Estimates for ideal, clean interfaces

formula & method & work of separation [J m⁻²] \\
\hline
tetragonal BaTiO$_{3}$(110) on Bi$_{2}$O$_{2}$Te(103) & ML-r2SCAN+rVV10 & 0.83 \\